| formula | symmetry | functional | remark | result |
|---|---|---|---|---|
| orthorhombic thallium magnesium fluoride | Pnma, No. 62 | ML-DFT (r2SCAN) | without LO-TO splitting | highest zone-center phonon 483 cm⁻¹ |
| largely disordered Zr3Ni/amorphous HfSiO4 interface, interfacial oxygen 2 nm⁻² | - | ML-DFT (r2SCAN) | a learned potential made the glass | unrelaxed work of separation 2.89 J/m² |
| Si0.875Ge0.03125Sn0.09375/Si heterojunction, pseudomorphic on Zn0.125Mg0.875S(110) | - | ML-HSE06+SOC | this method failed a lab check | hole barrier from the first layer into the second 0.23 eV |
| LiCl (001)–Bi (0001) interface | - | ML-r²SCAN+rVV10 with HSE06 band edges | - | electron barrier 3.97 eV |